| Formula | Space group | Functional | Result |
|---|---|---|---|
| BaHfCl6 | C2/c | ML-DFT-HSE06 | electronic permittivity 3.12 |
| ZnMnMo4O8 | No. 216 | ML-r²SCAN+U and HSE06 | electronic permittivity 5.35 |
| Ag2ZnRuO4 | No. 2 | ML-DFT-HSE06 | electronic permittivity 6.86 |
| BaV3[BP2O8(OH)2]2·2H2O | No. 12 | ML-r²SCAN+U and HSE06 | electronic permittivity 2.92 |
| La3Ga5HfO14 | P321 | ML-DFT-HSE06 | electronic permittivity 3.64 |
| CaSiS3 | No. 3 | ML-DFT-HSE06 | electronic permittivity 4.55 |
| Ca8Si3SeS16 | No. 40 | ML-DFT-r2SCAN | electronic permittivity by r2SCAN 5.13 |
| Bi2TeSeS | No. 5 | ML-r²SCAN and r²SCAN+rVV10 | electronic permittivity 16.5 |
| Mg2HfO4 | No. 36 | ML-DFT-HSE06 | electronic permittivity 3.46 |
| Y2BiSbO8 | No. 65 | ML-PBE0 | electronic permittivity 4.11 |
| YTa2NbO6 | No. 40 | ML-r²SCAN and r²SCAN+rVV10 | electronic permittivity 8.3 |
| KAl3In3Sb7 | No. 82 | ML-r²SCAN and r²SCAN+rVV10 | electronic permittivity 12.9 |
| Ca2TiWO6 | No. 2 | ML-DFT-HSE06 | electronic permittivity 6.52 |
| Cu3Al5As2Se6 | No. 2 | ML-DFT-r2SCAN | electronic permittivity by r2SCAN 7.18 |
| Cs2CuThTe4 | Fddd | ML-DFT-r2SCAN | electronic permittivity by r2SCAN 6.59 |
| BaMg2H6 | No. 3 | ML-DFT-r2SCAN | electronic permittivity 4.00 |